Compound	Symmetry	Theory	ε″(633 nm)
BaPd5Sc4	P4/mmm	ML-DFT-r2SCAN	8.6
P4Pd5Sr2	Fmmm	ML-DFT-r2SCAN	11.1
Zr2GaGe3	P-4m2	ML-DFT-r2SCAN	19.7
AuCu4Ga7Pd2Zr2	Cmcm	ML-DFT-r2SCAN	22.8
BaOAuAl	R3m	ML-DFT-r2SCAN	5.9
AgNb3Sr4	Pmmm	ML-DFT-r2SCAN	14.9
CsCl-type MgYb	-	ML-DFT-r2SCAN	10.3
Sr3Si4In2	C2/m	ML-DFT-r2SCAN	15.6
Ag2Mg	I4/mmm	ML-DFT-r2SCAN	2.1
Co7Ge3	C2/m	ML-DFT-r2SCAN	20.7
Ca3Mg	P63/mmc	ML-DFT-r2SCAN	4.5
Cu2In2La	I4/mmm	ML-DFT-r2SCAN	14.1
Ir2NiSi3	P4/mmm	ML-DFT-r2SCAN	15.5
CaMg2P	P4/mmm	ML-DFT-r2SCAN	11.0
GaNi2Rh	Pmmm	ML-DFT-r2SCAN	24.1
GaCo4Ir	F-43m	ML-DFT-r2SCAN	23.4
Ga3InPd4Sr2	I4/mmm	ML-DFT-r2SCAN	10.6
ScZrPt2Zn2	P-3m1	ML-DFT-r2SCAN	15.5
Si2Sr	R-3m	ML-DFT-r2SCAN	10.3
Al2GeSiY2	Amm2	ML-DFT-r2SCAN	23.8
AgBN4SiTi8Zn	P-6m2	ML-DFT-r2SCAN	18.0
AcYC	P3m1	ML-r2SCAN+rVV10	11.4
ordered IrGa0.2Al0.8	P4/mmm	ML-DFT-r2SCAN	14.5
Cu2K	Fd-3m	ML-DFT-r2SCAN	12.2
C4HfTa2W	P2/m	ML-DFT-r2SCAN	12.3
LiPd9Rh2Sn2V	P4/mmm	ML-DFT-r2SCAN	27.9
AuSrTe	P-6m2	ML-r2SCAN+rVV10	4.1
Ba2In2Zn15	R-3m	ML-DFT-r2SCAN	38.0
LaRa5Se6	P63/m	ML-r2SCAN+rVV10	0.1
CdRh5Sc4	P4/mmm	ML-DFT-r2SCAN	11.8
ThClSe	P4/nmm	ML-DFT-r2SCAN	2.3
Y16Pt7Ge8	Pm	ML-DFT-r2SCAN	18.4